Learned estimates of DFT results for real and hypothetical materials.

When paired C-on-Be and Be-on-C antisites in tetragonal Be24C9N4 (I4/m) (charge: 0) is calculated with ML-r2SCAN meta-GGA, the energy to exchange two nearby atoms is 5.71 eV.
We ran ML-r2SCAN meta-GGA on LaRhCr (Pnma) and found that its plasma frequency is 1.99 eV.
We ran ML-r2SCAN meta-GGA on glassy Ga32.4La9.1O50.9N7.6 (remark: a learned potential made the glass) and found that its static dielectric constant is 15.0.
We ran ML-r2SCAN meta-GGA on amorphous Sn21Se66S13 (remark: a learned potential made the glass) and found that its static dielectric constant is 10.7.
When orthorhombic RbZnP(0 1 1) (Pnma) is calculated with ML-r2SCAN meta-GGA, the ionization energy is 2.66 eV.
When Hf3Al3BiRu7 (P4/mmm) is calculated with ML-r2SCAN+rVV10, the shear modulus is 113 GPa.
When rhombohedral barium tetrahydroaluminate (BaAl2H8) (R-3m) is calculated with ML-r2SCAN meta-GGA, the mean electron mass is 0.64 m_e.
When BaSi on AlAs(001) is calculated with ML-r2SCAN with HSE06 band edges (remark: this method failed a lab check), the electron barrier is 0.68 eV.
When orthorhombic MgScON (Pca21) is calculated with ML-r2SCAN meta-GGA, the mean lattice thermal conductivity with one isotope of each element at 300 K by the Boltzmann equation in r2SCAN is 26.0 W/(m K).
When rhombohedral Y2AlVB2O9 (R-3) is calculated with ML-r2SCAN meta-GGA, the bulk modulus is 185 GPa.
We ran ML-PBE0 on triclinic BaAcFe2O5 (P1) and found that its static permittivity is 28.5.
When a CaAg/AlN (000-1) stack is calculated with ML-r2SCAN meta-GGA, the interface energy is 1.49 J/m².
We ran ML-G0W0 from HSE06 with spin-orbit coupling on Sr2Zn2O7 (Imma) and found that its predicted band gap is 4.62 eV.
When tetragonal Y5Np4Se(3 1 0) (I4/m) is calculated with ML-r2SCAN+rVV10, the work function is 3.25 eV.
When triclinic Sr3(AsF6)F6 (P-1) is calculated with ML-r2SCAN meta-GGA (remark: without LO-TO splitting), the top optical phonon is 661 cm-1.
We ran ML-r2SCAN meta-GGA on triclinic Hf4ScTa4Mo2C10 (P1) and found that its shear modulus is 184 GPa.